These calculated values have been blurred a little, so none is exact

approximate HSE06 run on diamond cubic Si (space group Fd-3m), complex of Au at a Si site and Ga in place of one Si atom finished: fixed-charge binding energy for Au_Si(0) + Ga_Si(-1) → Au_Si–Ga_Si(-1) = 0.04 eV
approximate HSE06 run on α-quartz SiO2 (space group P3221), nearest-neighbor pair of an extra, interstitial Cu atom and Sn substituting for Si finished: binding energy (positive if they attract) (Sn_Si(0) + Cu_i(+2) → Sn_Si–Cu_i(+2)) = 0.04 eV
approximate r2SCAN run on LaAlO3 (space group R-3c), Pt migration by the interstitial mechanism, rhombohedral, charge +2 finished: migration barrier (in all three dimensions) = 3.81 eV
approximate HSE06 run on crystalline InGaZnO4, with Ga and Zn ordered in rows, tin at a gallium site paired with an oxygen interstitial finished: E_B (neutral) = 0.34 eV
approximate r2SCAN run on YF3, Co atom at an interstitial site [0], orthorhombic, unpaired electrons: 1 finished: hopping barrier for long-range diffusion (along [0 1 0]) = 0.13 eV
approximate HSE06 run on α-Al2O3, F substituting for O paired with Hf on the Al site finished: binding energy of the +1 complex = 0.15 eV
approximate HSE06 run on HfZrO4 (space group Pc), Ga atom occupying a Hf site paired with W in place of one Hf atom, an ordered alloy (remark: a level of Ga_Hf–W_Hf may be missing) finished: binding energy (positive if they attract) (Ga_Hf(-1) + W_Hf(+2) → Ga_Hf–W_Hf(+1)) = 0.74 eV
approximate HSE06 run on bixbyite In2O3, N at a site normally held by O with one F atom in an interstitial position as its nearest neighbour (remark: N_O–F_i(0) can rearrange into a lower defect; the host may rearrange around N_O–F_i(0); N_O–F_i can rearrange into a lower defect; F_i can rearrange into a lower defect) finished: binding energy in the neutral charge state = 1.2 eV
approximate HSE06 run on β-Ga2O3 (space group C2/m), S on O's site next to Zn on Ga's site (remark: S_O(+4) may not be converged; the host may rearrange around S_O(+4)) finished: fixed-charge binding energy for S_O(+4) + Zn_Ga(-1) → S_O–Zn_Ga(+3) = 2.5 eV
approximate HSE06 run on bulk 2H-WSe2, N on Se's site next to a vacancy of W (remark: N_Se–v_W(0) is lower with its parts further apart) finished: 0/-1 thermodynamic level (from VBM) = 0.22 eV
approximate r2SCAN run on SiC, 0 state of S_i, 3C (remark: r2SCAN's barrier changed by +0.32 eV from the smaller supercell to the larger, so it may not be converged in the cell's size) finished: diffusion barrier (in all three dimensions) = 1.15 eV
approximate HSE06 run on zinc-blende GaP, nearest-neighbour configuration of the H interstitial and the O_P substitutional defect finished: binding energy (attraction positive) for O_P(+1) + H_i(-1) → O_P–H_i(0) = 2.36 eV
approximate HSE06 run on β-Si3N4, C occupying one N site in the first coordination shell of a vacant N site (remark: C_N–v_N(-4) may not be converged; at or just beyond a band edge in HSE06) finished: -3/-4 level, VBM-referenced = 5.72 eV
approximate HSE06 run on wurtzite GaN (space group P63mc), B on Ga's site finished: (+1/0) level measured from the valence band maximum = -0.14 eV
approximate HSE06 run on monoclinic HfO2, first-neighbour pair formed by an interstitial O atom and an interstitial O atom (remark: O_i–O_i(0) is lower with its parts further apart) finished: E_B (neutral) = -0.51 eV
approximate HSE06 run on Sc2O3 (space group Ia-3), diffusing Li interstitials [+1], bixbyite finished: migration barrier (in all three dimensions) = 0.72 eV